ML estimates for materials that may not exist (not calculations).

orthorhombic Au2O7Te2 (Pba2, #32)
functional: ML-r2SCAN+rVV10
remark: without LO-TO splitting
highest-frequency Γ mode without LO–TO splitting: 774 cm-1

Sc2Sn3Se6 (R-3m)
functional: ML-r2SCAN+rVV10
remark: without LO-TO splitting
highest-frequency Γ mode without LO–TO splitting: 253 cm-1